# Output of a DFT surrogate (not simulated directly)

Formula  Theory  Work of adhesion W_adh for rigid separation [J m⁻²]
1L-MoSe2 supported on cadmium (10-10)  ML-r2SCAN+rVV10  0.43
1L-SnS supported on zirconium silicon selenide  ML-r2SCAN+rVV10  0.34
monolayer WSe2 on VS2  ML-r2SCAN+rVV10  0.35
monolayer BiOBr on Ti(11-20)  ML-r2SCAN+rVV10  1.77